Neural-network predictions for known or invented materials (not calculations).

With ML-r2SCAN, we obtain for amorphous B2O3–Al2O3–GeO2–P2O5 (46 mol% B2O3, 25.7 mol% Al2O3, 23 mol% GeO2, 5.3 mol% P2O5) (remark: a learned potential made the glass) an εs of 4.8. With ML-r2SCAN, we obtain for amorphous Zn44Ni24Se24Sn8 (remark: a learned potential made the glass) an εs of 17. With ML-r2SCAN, we obtain for amorphous Si62Al19Ba15Ca4 oxynitride with 18% N (remark: a learned potential made the glass) an εs of 8. Calculations on amorphous Si19As59Se22 with ML-r2SCAN (remark: a learned potential made the glass) yield an εs of 10.